Learned estimates of DFT results (not simulated directly).

Formula; Symmetry; System; Theory; γ_surf [J m-2]
Al2BiP; I-42d; (102) surface; ML-r²SCAN+rVV10; 0.81